| Formula | Theory | Remark | φBn [eV] |
|---|---|---|---|
| rhombohedral Bi3Se4(0001) on top of mullite-type Bi2Al4O9(100) | ML-r2SCAN+rVV10 with HSE06 band edges | this method failed a lab check | 2.70 |